According to ML-r2SCAN meta-GGA, O6Sr2ZnZr (space group Fm-3m) has an interband ε2 (0.75 eV) of 9.